Rough figures, taken from calculations and perturbed at random.

Based on approximate r2SCAN meta-GGA, the Em in the (0 0 1) plane for Al_i diffusion in 4H-SiC (P6_3mc, No. 186, +1 charge state) is estimated at 1.3 eV.
If you need the change in the band offsets of In0.5Ga0.5As relative to InP for a substitutional Sb impurity (As or P site) at the In0.5Ga0.5As/InP(001) interface (0.72×10¹⁴ atoms/cm²), approximate r2SCAN meta-GGA gives about 0.00 eV.
Going by approximate r2SCAN meta-GGA, the migration energy along [0 0 1] for Zn_i diffusion in rutile SnO2 (P4_2/mnm, No. 136, +2 charge state) (remark: The lowest form's or the saddle's largest moves, in the smaller cell and then in HSE06, add up to over 0.8 Å, so HSE06's value is less sure) should be 0.2 eV.
For bilayer ScTe3 (remark: this method failed a lab check: work of separation), we find the approximate r2SCAN+rVV10 energy per unit area required to separate the layers to be 0.48 J m⁻².
